Machine-learning estimates, not calculations

At the ML-r2SCAN+rVV10 level, cubic BaNbO3(110)/orthorhombic dicobalt silicide (001) shows a work per unit area to separate the interface into two free surfaces of 1.54 J m-2. According to ML-r2SCAN+rVV10, cubic TbZn(110)/cubic silver(100) has a work per unit area to separate the interface into two free surfaces of 2.21 J m-2. According to ML-r2SCAN+rVV10, hexagonal zinc sulfide (0001)B/rhombohedral antimony telluride (0001) has a work per unit area to separate the interface into two free surfaces of 0.26 J m-2. At the ML-r2SCAN+rVV10 level, hexagonal YGa2(0001)/rhombohedral Ba2NF(0001) (remark: this method failed a lab check: work of separation) shows a work per unit area to separate the interface into two free surfaces of 1.19 J m-2. At the ML-r2SCAN+rVV10 level, Cmcm TiSi2(001) on C2/m Ti8Se3(20-1) shows a work per unit area to separate the interface into two free surfaces of 3.64 J m-2. According to ML-r2SCAN+rVV10, cubic copper(110)/orthorhombic palladium monogermanide (101) has a work per unit area to separate the interface into two free surfaces of 2.87 J m-2. At the ML-r2SCAN+rVV10 level, cubic vanadium dihydride (111)/hexagonal magnesium telluride (10-10) (remark: this method failed a lab check: work of separation) shows a work per unit area to separate the interface into two free surfaces of 0.54 J m-2. At the ML-r2SCAN+rVV10 level, cubic beryllium sulfide (110)/orthorhombic distrontium germanide (100) shows a work per unit area to separate the interface into two free surfaces of 0.6 J m-2.